Approximate values from a learned model for known or invented materials (not calculations).

Q: What does ML-r2SCAN+rVV10 give for a-Hf₀.₅₉Te₀.₄₁O₂ (remark: a learned potential made the glass)?
A: The Young's modulus (Y) is 84 GPa.

Task: estimate the ML-r2SCAN result for crystalline WZrC2 on amorphous ZrO2 with 7 O/nm² between them (remark: a learned potential made the glass; this method failed a lab check).
Answer: gate electrode EWF 3.9 eV

Task: estimate the ML-r2SCAN+D3 result for a-Sb₇Se₂₉Si₃₀Te₃₄ (remark: a learned potential made the glass).
Answer: formation energy -0.2 eV atom⁻¹

Task: estimate the ML-r2SCAN result for tetragonal Gd₃MgAlTi₃O₁₀N₂ (#88).
Answer: K_0 184 GPa

Task: estimate the ML-HSE06 + SOC result for the In₀.₂₅Al₀.₃₁₂₅Ga₀.₄₃₇₅As/In₀.₈₇₅Al₀.₁₂₅As interface (substrate: InP(001)) (remark: this method failed a lab check).
Answer: valence band offset E_v(first layer) − E_v(second layer) -0.1 eV

Q: What does ML-r2SCAN+rVV10 give for C13H10ClFO3S2 (P-1)?
A: The estimated band gap is 2.7 eV.

Q: What does ML-r2SCAN+rVV10 with HSE06 band edges give for Ir (111) in contact with Sc₂O₃ (110)?
A: The Schottky barrier to the conduction band is 2.8 eV.

Q: What does ML-r2SCAN with hybrid band edges give for GaN with an amorphous Sc₀.₈Nd₀.₂O₁.₅ overlayer (remark: a learned potential made the glass; this method failed a lab check; 4f levels left out)?
A: The CBO (insulator relative to the semiconductor) is 1.7 eV.

Task: estimate the ML-r2SCAN+rVV10 result for amorphous C73N13Ta6H8 at 2.370 g/cm³ (remark: a learned potential made the glass).
Answer: Young's modulus (Y) 260 GPa

Task: estimate the ML-r2SCAN on a learned potential's paths result for O migration by the vacancy mechanism in Nb2O5 (C2/m) (charge: -2, path: the easiest).
Answer: migration barrier 0.8 eV

Task: estimate the ML-HSE06 + SOC result for Cd0.375Mg0.625S0.1875Te0.8125/InP0.8125Sb0.1875 on CdSe0.625Te0.375(001) (remark: this method failed a lab check).
Answer: valence band offset E_v(first layer) − E_v(second layer) -0.6 eV

Task: estimate the ML-r2SCAN result for a rhombohedral Ti₃W₂MoC₆(02-21) slab (#166).
Answer: vacuum work function 4.0 eV

Q: What does ML-r2SCAN give for a triclinic Ta₈Nb₃W₂(11-3) slab (#2)?
A: The vacuum work function is 4.8 eV.

Q: What does ML-r2SCAN+U give for Ca8ZnBeFe6Si16O48 (C2)?
A: The E_form is -3.0 eV atom⁻¹.

Q: What does ML-r2SCAN give for cubic Zn₃SO₂ (#216)?
A: The r2SCAN-calculated ε_inf is 5.0.

Q: What does ML-r2SCAN+rVV10 give for a cubic Zr₃N₄(321) slab (#220)?
A: The ionization energy is 4.1 eV.

Q: What does ML-r2SCAN+rVV10 with HSE06 band edges give for Zn on Cu's site in CuSbS3 (R-3) (in the growth that favours it most) (remark: further charges may be stable)?
A: The midgap formation energy is 0.1 eV.

Task: estimate the ML-r2SCAN+rVV10 result for a face-centered cubic Ag (100)/tetragonal PtS (110) junction (remark: this method failed a lab check).
Answer: work of separation W_sep 1.7 J m⁻²

Task: estimate the ML-r2SCAN result for monoclinic Na₃AlO₃ (#12).
Answer: total (electronic + ionic) dielectric constant 7

Task: estimate the ML-r2SCAN with HSE06's shift result for amorphous Ge81Bi19 oxide (remark: a learned potential made the glass; this method failed a lab check).
Answer: estimated optical band gap (Tauc) 4.6 eV

Q: What does ML-r2SCAN+rVV10 give for monolayer PtSe2 on Ag(110)?
A: The unrelaxed work of separation W_sep is 0.9 J m⁻².

Q: What does ML-HSE06 give for Li11Nb4O16 (Cm)?
A: The high-frequency dielectric constant is 3.8.

Q: What does ML-r2SCAN give for LaSi2 (Ama2)?
A: The orientation-averaged linear expansion coefficient α(300 K) is 13 10⁻⁶/K.

Task: estimate the ML-r2SCAN result for a tetragonal MnCaF₄(101) slab (#123).
Answer: ionization energy 5.8 eV